Estimated by a model fitted to DFT

estimated r2SCAN+rVV10 predicts that RbTbS2(10-14) deposited on SrIn2P2(10-10) has an ideal work of separation (W_sep) of 0.62 J m⁻².

estimated r2SCAN+rVV10 gives Pt2B(10-10) deposited on NaCl(100) (remark: this method failed a lab check: work of separation) an ideal work of separation (W_sep) of 0.42 J m⁻².

estimated r2SCAN+rVV10 gives Cmcm Hf3AlN(001) on P21/c Co2Al9(001) an ideal work of separation (W_sep) of 3.25 J m⁻².

estimated r2SCAN+rVV10 gives RuAl(110) on Si-ended RuSi(111) (caesium chloride structure) (remark: this method has passed no lab check, and failed one on pairs that react) a separation work of 3.92 J m⁻².